Surrogate-model predictions

Y3Al5O12 (space group Ia-3d), As migration by the interstitial mechanism, garnet, charge -1 / surrogate r²SCAN / migration barrier: 0.72 eV
HfO<sub>2</sub> (space group No. 29), diffusion of interstitial Fe, polar orthorhombic, neutral charge state / ML-estimated r²SCAN / migration barrier: 1.57 eV
SnO<sub>2</sub> (space group No. 136), diffusion of interstitial Hf, rutile, 2+ charge state / ML-estimated r²SCAN / migration barrier: 1.82 eV
Si, diffusion of interstitial Cr, 3+ charge state / ML-r²SCAN / migration barrier: 1.29 eV
CaF2 (space group Fm-3m), Sb migration by the interstitial mechanism, fluorite-type, charge +3 / ML-estimated r²SCAN / migration barrier: 2.11 eV
BAs (space group No. 216), diffusion of interstitial Mo, zinc-blende, 2+ charge state / ML-r²SCAN / migration barrier: 2.26 eV
SiC (space group No. 186), Vac<sub>C</sub>-mediated Fe<sub>C</sub> diffusion, 4H, 3+ charge state / ML-HSE06 / migration barrier: 5.43 eV
ZnTe, Vac<sub>Zn</sub>-mediated Sb<sub>Zn</sub> diffusion, 1+ charge state / surrogate r²SCAN / migration barrier: 1.66 eV
InP, diffusion of interstitial I, 1- charge state / estimated HSE06 / migration barrier: 0.95 eV
Ga2O3 (space group C2/m), Mn migration by the interstitial mechanism, β-phase, charge +1 / ML-r²SCAN / migration barrier: 0.29 eV
CdTe, Vac<sub>Te</sub>-mediated O<sub>Te</sub> diffusion, 2+ charge state / ML-estimated HSE06 / migration barrier: 1.4 eV
ZrO<sub>2</sub> (space group No. 14), Vac<sub>Zr</sub>-mediated C<sub>Zr</sub> diffusion, monoclinic, 4- charge state / ML-estimated r²SCAN / migration barrier: 3.49 eV
TaC (space group No. 225), Vac<sub>C</sub>-mediated Fe<sub>C</sub> diffusion, rock-salt / ML-estimated r²SCAN / migration barrier: 4.12 eV
Mo, Vac<sub>Mo</sub>-mediated C<sub>Mo</sub> diffusion / surrogate r²SCAN / migration barrier: 1.49 eV
ZnSe (space group F-43m), Sn migration by the interstitial mechanism, zinc-blende, charge 0 / ML-estimated r²SCAN / migration barrier: 0.74 eV
TaN (space group No. 187), Vac<sub>N</sub>-mediated Ru<sub>N</sub> diffusion, WC-type / estimated r²SCAN / migration barrier: 4.97 eV